Estimated by a model fitted to DFT

HfO2 in Pca21, B on Hf's site next to interstitial C by ML-DFT-HSE06 (remark: shallow levels aren't counted) => transition level above valence band (-4/-5) 5.73 eV